These calculated values have been blurred a little, so none is exact

We ran approximate HSE06 on a vacancy left by a missing O atom and one C atom in place of a host O atom on neighbouring sites in monoclinic HfO2 and found that its transition level above valence band (+4/0) is 2.84 eV.